Values estimated by a neural network for real and hypothetical materials (not simulated directly).

## Re (P63/mmc), dilute Ir solute
ML-r2SCAN meta-GGA results
solution energy referenced to the solute's elemental chemical potential: -0.68 eV